Learned estimates of DFT results for materials that may not exist (not calculations)

formula	method	result
P21 HfZrO4(10-2) [ferroelectric hafnia (210)] on P3221 SiO2(10-10)	ML-r2SCAN+rVV10 with HSE06 band edges	hole barrier from HfZrO4 into SiO2 0.70 eV
palmierite-type Sr3V2O8 (01-15) covered by hexagonal GaN (10-10), fit 2	ML-r2SCAN+rVV10 with HSE06 band edges	hole barrier from GaN into Sr3V2O8 2.11 eV
rhombohedral YOF (0001) covered by rock-salt KF (100)	ML-r2SCAN+rVV10 with HSE06 band edges	hole barrier from KF into YOF -1.57 eV
monoclinic Ga2O3 (100) covered by trigonal SrMg2As2 (0001)	ML-r2SCAN+rVV10 with HSE06 band edges	hole barrier from SrMg2As2 into Ga2O3 3.59 eV
P63mc CdBr2(0001) [4H polytype] on I222 Ag2BaSnSe4(010)	ML-r2SCAN+rVV10 with HSE06 band edges	hole barrier from CdBr2 into Ag2BaSnSe4 -2.89 eV
cubic TiNiSn (100) covered by cubic Na2S (111)	ML-r2SCAN+rVV10 with HSE06 band edges	hole barrier from Na2S into TiNiSn -2.64 eV
cubic ScF3 (100) covered by orthorhombic FeP2 (010)	ML-r2SCAN+rVV10 with HSE06 band edges	hole barrier from FeP2 into ScF3 5.14 eV
P-3c1 Mg4Nb2O9(0001) on F-43m TiNiSn(110)	ML-r2SCAN+rVV10 with HSE06 band edges	hole barrier from Mg4Nb2O9 into TiNiSn -3.93 eV
cubic CaO (100) covered by tetragonal BaSrTi2O6 (110) [perovskite (100)]	ML-r2SCAN+rVV10 with HSE06 band edges	hole barrier from BaSrTi2O6 into CaO -0.07 eV
cubic SnF3 (100) covered by SiC (110) (F-43m)	ML-r2SCAN+rVV10 with HSE06 band edges	hole barrier from SiC into SnF3 1.37 eV
cubic Ge (110) covered by hexagonal InN (11-20)	ML-r2SCAN+rVV10 with HSE06 band edges	hole barrier from InN into Ge -1.43 eV
R-3m SnSb2Te4(0001) on P-6m2 GaSe(0001)	ML-r2SCAN+rVV10 with HSE06 band edges	hole barrier from SnSb2Te4 into GaSe 0.75 eV